Estimates for ideal, clean interfaces

* PtCoO$_{2}$(0001) covered by Mo$_{3}$Si(100): ML-estimated r²SCAN+rVV10 interface separation energy 6.16 J/m^2
* hexagonal C(0001) covered by Fe$_{3}$Al(100): ML-estimated r²SCAN+rVV10 interface separation energy 1.23 J/m^2